triclinic Cu$_2$SnBi$_2$Pt$_2$Se$_6$S (space group P-1) was studied in ML-r2SCAN meta-GGA, where its r2SCAN band gap without spin-orbit coupling equals 0.39 eV.
Re(0001) on Al-ended Ti2AlC(0001) (211 MAX structure) was studied in ML-r2SCAN+rVV10, where its vertical distance across the interface equals 2.15 Å.
Within ML-HSE06+D3, rhombohedral ordered Zn$_{0.5}$Cd$_{0.5}$S (space group R3m) is found to have a crystallographic density D$_x$ of 4.65 g/cm³.
Within ML-r2SCAN meta-GGA, cubic MgCa$_3$O$_4$ (space group Pm-3m) is found to have a linear pressure coefficient of E$_g$ of 8 meV/GPa.